Surrogate-model predictions

At the ML-predicted HSE06 level, a single F interstitial immediately neighbouring an extra O atom between lattice sites in α-quartz SiO2 (remark: shallow levels aren't counted) shows a thermodynamic -1/-3 level above the valence band of 5.3 eV.
At the ML-HSE06 level, a vacant Al site next to a vacancy on the Al sublattice in θ-Al2O3 (remark: shallow levels aren't counted) shows a transition level above valence band (+2/+1) of 0.39 eV.
According to estimated HSE06, a nearest-neighbor pair of an O_i interstitial and Hf at a Be site in wurtzite BeO (remark: shallow levels aren't counted) has a +2/0 thermodynamic level (from VBM) of 3.44 eV.
According to ML-estimated HSE06, a Na_Mo substitution next to tin at a molybdenum site in 2H-MoS2 (space group P63/mmc) (remark: shallow levels aren't counted) has a 0/-1 level, VBM-referenced of 0.08 eV.